- triclinic In36FeSn2Te21Se18 in P-1: ML-r2SCAN and r2SCAN+rVV10 static dielectric constant 15.3
- Ba3TiO5 in P4/ncc: ML-DFT (r2SCAN) static dielectric constant 21.5
- orthorhombic CaB4Se7 in Pmn2_1: ML-r2SCAN and PBEsol+U static dielectric constant 13.3
- triclinic Na8Nb7VP16S48 in P-1: ML-DFT (r2SCAN) static dielectric constant 9.7
- rhombohedral La3InO6 in R3: ML-DFT (r2SCAN) static dielectric constant 18.6
- orthorhombic lanthanum gadolinium oxide in Pnma: ML-DFT (r2SCAN) static dielectric constant 37.6
- monoclinic V2Te9 in C2/c: ML-r2SCAN+rVV10 and PBEsol+U static dielectric constant 27.3
- tetragonal Ba3Al2O6 in I4/mmm: ML-DFT (r2SCAN) static dielectric constant 15.5
- triclinic Li10VMo4O16 in P1: ML-r2SCAN+U and HSE06 static dielectric constant 16.0
- KSrVO4 in P212121: ML-r2SCANh static dielectric constant 9.8
- orthorhombic thallium metavanadate in Pba2: ML-DFT (r2SCAN) static dielectric constant 17.7
- Ca4AsP3O14 in Pm: ML-r2SCAN and HSE06 static dielectric constant 9.0
- monoclinic Y2SO6 in C2/c: ML-r2SCAN0 static dielectric constant 11.9
- rhombohedral Bi3O3(AsO4) in R3m: ML-DFT (r2SCAN) static dielectric constant 25.5
- CaNiF6 in P321: ML-r2SCAN+U and HSE06 static dielectric constant 5.50
- rhombohedral RaSrTe2 in R3m: ML-r2SCAN and r2SCAN+rVV10 static dielectric constant 11.0
- orthorhombic AlRuSbS2 in Pca2_1: ML-r2SCANh static dielectric constant 15.1
- cubic rubidium strontium fluoride in Pm-3m: ML-r2SCAN+U and HSE06 static dielectric constant 13.2
- monoclinic Ti22Ta2O49 in C2/m: ML-r2SCANh static dielectric constant 129
- cubic Cu2Ag3Br25 in Fm-3m: ML-r2SCAN+U+rVV10 and HSE06 static dielectric constant 8.9
- orthorhombic C3H4O2N2 in Immm: ML-DFT (r2SCAN) static dielectric constant 3.98
- rhombohedral Na8ZnSiAg2Se10S2 in R3: ML-HSEsol static dielectric constant 9.7
- monoclinic Li2Ag3ReO6 in C2/m: ML-hybrid DFT (HSE06) static dielectric constant 20.4
- monoclinic Cu2Sn3Nb2O12 in C2: ML-hybrid DFT (HSE06) static dielectric constant 19.5
- monoclinic LaMgFeSnO6 in Pc: ML-r2SCAN+U and HSE06 static dielectric constant 20.5
- monoclinic SrAgBiTe3 in P2_1/m: ML-r2SCAN and r2SCAN+rVV10 static dielectric constant 30.7
- IrRuF6 in R-3m: ML-r2SCAN and HSE06 static dielectric constant 5.21
- monoclinic RbYbSb4P4O18 in P2_1/c: ML-r2SCAN and r2SCAN+rVV10 static dielectric constant 12.8
- Mg2ZnGaSi2As5S in P1: ML-HSEsol static dielectric constant 10.4
- monoclinic NH4ErP4O12 in C2/c: ML-r2SCAN and HSE06 static dielectric constant 6.36
- trigonal AlCr2N3 in P-3m1: ML-DFT (r2SCAN) static dielectric constant 19.8
- orthorhombic CaAg2SiTe4 in I222: ML-r2SCANh static dielectric constant 17.0